Cu(111) deposited on orthorhombic perovskite-structured CaZrO₃(001) by ML-r2SCAN+rVV10 with HSE06 band edges → n-type Schottky barrier 1.91 eV
Sb(0001) on Li3PO4(010) (lithiophosphate structure) by ML-r2SCAN+rVV10 with HSE06 band edges → n-type Schottky barrier 5.03 eV
Pb(111) on YAlO3(010) (orthorhombic perovskite structure) by ML-r2SCAN+rVV10 with HSE06 band edges → n-type Schottky barrier 3.70 eV
Ta(110) deposited on scheelite-structured LiYF₄(112) by ML-r2SCAN+rVV10 with HSE06 band edges → n-type Schottky barrier 3.61 eV
Rh(001) on LaOBr(001) (matlockite structure) by ML-r2SCAN+rVV10 with HSE06 band edges → n-type Schottky barrier 1.69 eV
Rh(111) deposited on orthorhombic perovskite-structured LaScO₃(010) by ML-r2SCAN+rVV10 with HSE06 band edges → n-type Schottky barrier 3.49 eV
Zn(0001) deposited on HfO₂(101) (tetragonal zirconia type) by ML-r2SCAN+rVV10 with HSE06 band edges → n-type Schottky barrier 1.95 eV
Mg(0001) deposited on thortveitite-structured Sc₂Si₂O₇(110) by ML-r2SCAN+rVV10 with HSE06 band edges → n-type Schottky barrier 1.16 eV
Pb(001) on SiO2(001) (α-cristobalite structure) by ML-r2SCAN+rVV10 with HSE06 band edges → n-type Schottky barrier 3.25 eV
Cu₃Au(111) deposited on orthorhombic perovskite-structured LaScO₃(001) by ML-r2SCAN+rVV10 with HSE06 band edges → n-type Schottky barrier 2.68 eV
Ag(001) on SiO2(110) (rutile structure) by ML-r2SCAN+rVV10 with HSE06 band edges → n-type Schottky barrier 3.09 eV
CuZn(110) on LaAlO3(10−10) (rhombohedral perovskite structure) by ML-r2SCAN+rVV10 with HSE06 band edges → n-type Schottky barrier 1.87 eV
Hf(0001) deposited on cubic perovskite-structured KTaO₃(110) by ML-r2SCAN+rVV10 with HSE06 band edges → n-type Schottky barrier -0.42 eV
Ce(001) deposited on X1 oxyorthosilicate-structured La₂SiO₅(1̄01) by ML-r2SCAN+rVV10 with HSE06 band edges → n-type Schottky barrier 1.55 eV
Pb(001) deposited on olivine-structured BeAl₂O₄(100) by ML-r2SCAN+rVV10 with HSE06 band edges → n-type Schottky barrier 4.98 eV
TiAl(101) on KMgF3(110) (cubic perovskite structure) by ML-r2SCAN+rVV10 with HSE06 band edges → n-type Schottky barrier 2.70 eV